Surrogate-model predictions

Interstitial W carrying total charge +3 in HfO2 (polar orthorhombic) was studied in ML-r2SCAN, where its migration barrier equals 2.94 eV.

An extra, interstitial chromium atom paired with an extra, interstitial lithium atom in diamond cubic Si was studied in ML-estimated HSE06, where its E_B (neutral) equals 0.34 eV.

A vacancy of C next to interstitial Cl in 4H-SiC was studied in ML-predicted HSE06 (remark: shallow levels aren't counted), where its +2/+1 thermodynamic level (from VBM) equals 0.92 eV.

Within estimated HSE06, the Hf-on-In substitution immediately neighbouring substitutional Te on the O site in bixbyite In2O3 (Ia-3) (remark: shallow levels aren't counted) is found to have a ε(+3/+1) measured down from the conduction band edge of 1.59 eV.